Estimates, from a fitted model

Columns: ML-estimated transverse sound velocity [km/s]; ML-estimated Debye temperature θ_D [kelvin]; ML-estimated Young's modulus [GPa]; ML-estimated shear modulus [GPa]
Ti3GeSi2 is 4.32 589 237 95
LaMoAl is 2.27 240 93 35.1
CsVPO6 is 2.55 316 57 22.4
O0.76Ti0.24 is 3.82 518 122 49.1
Cd8WSO2F16 is 1.94 256 62 23.3
DyGe6Co6 is 3.31 462 243 96
ditungsten nitride is 2.86 405 385 152
CaPd0.2Co1.464Ni0.206As2 is 2.67 282 111 43.4